# Approximate values from a learned model for known or invented materials (not calculations)

tetragonal BiVO4 (I4_1/amd) / ML-r²SCAN / high-frequency relative permittivity 5.35
monoclinic CaLa2HfO6 (P2_1/c) / ML-HSE / high-frequency relative permittivity 4.01
monoclinic ScZn3P3 (C2/c) / ML-HSE / high-frequency relative permittivity 12.2
monoclinic TiNbVO6 (C2/m) / ML-HSE06, on the structure from r²SCAN / high-frequency relative permittivity 5.21
monoclinic Sc6Hg2B2PbSe15 (Cm) / ML-r²SCAN and r²SCAN+rVV10 / high-frequency relative permittivity 8.5
monoclinic Li4CrSbO6 (C2) / ML-r²SCAN / ε∞ (r2SCAN) 3.66
hexagonal YFeSc2O6 (P6_3/mmc) / ML-HSE06, on the structure from r²SCAN+U / high-frequency relative permittivity 4.17
MgGa2Te4 (I-4) / ML-r²SCAN and r²SCAN+rVV10 / high-frequency relative permittivity 7.67
BaCr3O8 (C2/m) / ML-HSE / high-frequency relative permittivity 3.95
Sr2YCu2AlO7 (Ima2) / ML-HSE / high-frequency relative permittivity 4.00
Ba3Ho2O5Cl2 (P1) / ML-r²SCAN / ε∞ (r2SCAN) 3.59
monoclinic Zn2OAlF6 (C2/m) / ML-HSE / high-frequency relative permittivity 2.23